Compound, Space group, Theory, Remark, Result
"In₀.₆₈₇₅Al₀.₁₈₇₅Ga₀.₁₂₅P/AlAs₀.₆₂₅P₀.₃₇₅ interface, strained to GaP (001)", -, ML-HSE06 with spin–orbit coupling, this method failed a lab check, hole barrier from the first layer into the second 0.3 eV
(2̄ 2 1) Ni₃HfO₅ surface, P1̄, ML-r²SCAN+rVV10, -, ionization potential 5.1 eV
HfSc₁₆Ge₆N₈, I4/mmm, ML-r2SCAN, -, bulk modulus 132 GPa
Li₂BaCd₂Ge₂, R3̄m, ML-r2SCAN, -, shear modulus 30 GPa